Estimated by a model fitted to DFT

When TiIr3(110) [Pm-3m] deposited on BaNiF6(11-20) [R-3m] is calculated with ML-r2SCAN+rVV10 (remark: this method failed a lab check: work of separation), the work of separation W_sep is 2.73 J m-2.